The ML-estimated work function of Ti₃SiO₈ is 5.9 electron volts.